Surrogate-model predictions

Task: estimate the ML-r2SCAN+rVV10 result for the Cs2S3(110)/GaAs(111)A interface.
Answer: work of separation W_sep 0.5 J m-2

Task: estimate the ML-r2SCAN+rVV10 result for the Ru(10-10)/Ga3PO7(11-20) interface (remark: this method failed a lab check: work of separation).
Answer: work of separation W_sep 2.4 J m-2

Task: estimate the ML-r2SCAN+rVV10 result for the FePt(001)/Ni3Sn4(20-1) interface.
Answer: work of separation W_sep 3.5 J m-2

Task: estimate the ML-r2SCAN+rVV10 result for the RuAl2(111)/GaSb(110) interface.
Answer: work of separation W_sep 1.4 J m-2

Task: estimate the ML-r2SCAN+rVV10 result for the PrH2(110)/Si3Ge(112) [diamond structure (110)] interface (remark: this method failed a lab check: work of separation).
Answer: work of separation W_sep 2.3 J m-2

Q: What does ML-r2SCAN+rVV10 give for the Tl(0001)–matlockite-type LaOCl(001) interface (remark: this method failed a lab check: a work of adhesion's change between two substrates)?
A: The work of separation W_sep is 0.3 J m-2.

Q: What does ML-r2SCAN+rVV10 give for the tetragonal HfO2(101)/SnF3(111) interface?
A: The work of separation W_sep is 0.9 J m-2.

Q: What does ML-r2SCAN+rVV10 give for the YGa2(10-11)/BaZnF4(110) interface (remark: this method failed a lab check: work of separation)?
A: The work of separation W_sep is 1.1 J m-2.

Task: estimate the ML-r2SCAN+rVV10 result for the KLaO2(10-14)/ZnF2(100) interface.
Answer: work of separation W_sep 0.7 J m-2

Q: What does ML-r2SCAN+rVV10 give for the Pd2Si(0001)/NiTe2(0001) interface?
A: The work of separation W_sep is 1.5 J m-2.

Q: What does ML-r2SCAN+rVV10 give for Ibam Ti6Ge5(010) on Fm-3m Th(100)?
A: The work of separation W_sep is 2.6 J m-2.

Q: What does ML-r2SCAN+rVV10 give for the LaYO3(001)/Zn2SnO4(010) [spinel (110)] interface?
A: The work of separation W_sep is 2.3 J m-2.

Task: estimate the ML-r2SCAN+rVV10 result for Pnma SrCaSn(100) on R-3c AlF3(01-12).
Answer: work of separation W_sep 0.7 J m-2

Q: What does ML-r2SCAN+rVV10 give for the SrPd2(100)/ZrTe(10-10) interface?
A: The work of separation W_sep is 1.5 J m-2.

Task: estimate the ML-r2SCAN+rVV10 result for the Ca4Sb2O(001)/MgCN2(01-12) interface.
Answer: work of separation W_sep 0.5 J m-2

Q: What does ML-r2SCAN+rVV10 give for the YPtSb(110)/TiNiSn(110) interface?
A: The work of separation W_sep is 2.3 J m-2.

Q: What does ML-r2SCAN+rVV10 give for the Co(0001)–TiSi2(111) (C54 type) interface (remark: this method has passed no lab check, and failed one on pairs that react)?
A: The work of separation W_sep is 3.5 J m-2.

Task: estimate the ML-r2SCAN+rVV10 result for the Ru(10-10)/CdTe(110) interface (remark: this method failed a lab check: work of separation).
Answer: work of separation W_sep 1.9 J m-2

Q: What does ML-r2SCAN+rVV10 give for the Nb3Se4(10-10)/Ba3MgNb2O9(11-20) interface (remark: this method failed a lab check: work of separation)?
A: The work of separation W_sep is 1.5 J m-2.

Task: estimate the ML-r2SCAN+rVV10 result for the Sr2NI(0001)/Ba3In2O6(001) interface.
Answer: work of separation W_sep 0.2 J m-2

Q: What does ML-r2SCAN+rVV10 give for Pm-3m Sc3InN(100) on P42/mnm V8N(100)?
A: The work of separation W_sep is 3.6 J m-2.

Task: estimate the ML-r2SCAN+rVV10 result for the ScB2(0001)/Y6WO12(11-20) interface (remark: this method failed a lab check: work of separation).
Answer: work of separation W_sep 1.6 J m-2

Task: estimate the ML-r2SCAN+rVV10 result for the cubic GeTe(100)/AgScO2(01-12) interface.
Answer: work of separation W_sep 0.6 J m-2

Q: What does ML-r2SCAN+rVV10 give for the Cu2ZnSiS4(010)/cubic HfO2(111) interface?
A: The work of separation W_sep is 0.7 J m-2.